Within ML-r2SCAN, the (10-17) surface of AgNiO3 (space group R-3) is found to have a work function of 6.1 eV. Within ML-r2SCAN, a (100)-oriented cubic ZrHfSr2O6 surface (space group No. 225) is found to have a surface energy of 1.2 J/m2. LaInO3(100)/K2S3(100), coincidence cell 2 was studied in ML-r²SCAN+rVV10 with HSE06 band edges, where its valence offset (film less substrate) equals -1.7 eV. a MoSi2(001) contact on SnO2(110) was studied in ML-r²SCAN+rVV10 with HSE06 band edges (remark: this method failed a lab check), where its electron barrier equals -0.3 eV. One zinc and one gallium atom with their lattice sites swapped in rhombohedral Ga8Zn6Mg (space group No. 148) (charge: 0) was studied in ML-r2SCAN, where its energy to exchange two nearby atoms equals 0.0 eV. Within ML-r²SCAN+rVV10, Rb2Li2NpTe4 (space group C2/m) is found to have a hole mass of 1.4 m_e. Within an ML model of a dielectric-dependent hybrid+SOC, the Ca0.5Ba0.5HfO3/YLu0.25Ga0.75O3 interface (substrate: SrTiO3(001)) (remark: this method failed a lab check) is found to have a hole barrier from the first layer into the second of -0.4 eV. Within ML-r2SCAN, monoclinic Ga2ZnGeN4 (space group No. 4) is found to have a hole mass of 1.3 m_e.